Estimates, from a fitted model

For each compound: ML-estimated formation enthalpy [eV/atom]; ML-estimated Debye θ [K]; ML-estimated elastic modulus [GPa]; ML-estimated bulk modulus B [GPa]; ML-estimated mean atomic volume [Å³ per atom]
KF0.91Br0.09 | -2.87, 310, 38, 29.3, 20.9
LiB$_{2}$ | -0.23, 950, 170, 100, 9.19
Co$_{8}$S$_{23}$ | -0.44, 490, 170, 94, 15.45
Tl$_{3}$NdBr$_{6}$ | -1.41, 120, 22, 19.7, 33.4
Pt0.89Ir0.11 | 0.05, 240, 190, 280, 14.92
Ce$_{0.8}$La$_{0.2}$O$_{1.935}$ | -3.80, 440, 210, 188, 13.77
Pm-3m Zn3NF3 | -1.79, 440, 140, 120, 11.27
Ag$_{2}$C$_{2}$H$_{2}$O$_{5}$ (No. 15) | -0.95, 250, 32, 32.0, 11.21
KNdO$_{2}$ | -2.93, 370, 120, 76, 17.65
NiBrF (No. 129) | -1.42, 240, 49, 34.7, 17.58
GdBi$_{3}$ | -0.55, 130, 46, 52, 29.5
Al$_{3}$In | 0.02, 280, 52, 66, 19.04
Mg$_{3}$AsP | -0.82, 420, 90, 56, 21.0
Zr$_{3.4}$Hf$_{0.6}$Ni$_{2}$N | -0.89, 300, 190, 162, 16.14
AgBi | 0.03, 120, 34, 49.6, 24.7
MgH4(IO)2 | -1.18, 190, 22, 17.1, 17.56
NaBH$_{2}$CO$_{5}$ | -1.81, 440, 49, 32.5, 9.94
FeSe0.86S0.14 | -0.39, 220, 57, 38.3, 18.52
Lu$_{2}$Ti | -0.06, 210, 77, 59, 25.2
Co$_{3}$P$_{4}$ | -0.48, 560, 260, 168, 12.69
Fe$_{3}$Pt$_{4}$ | -0.22, 300, 220, 228, 14.09
Ti0.91Al0.09 | -0.11, 420, 130, 104, 17.35
SrY$_{2}$CuO$_{5}$ | -3.08, 450, 170, 133, 13.20
Yb6Nb6Cd3Pt8 | -0.68, 200, 120, 138, 19.09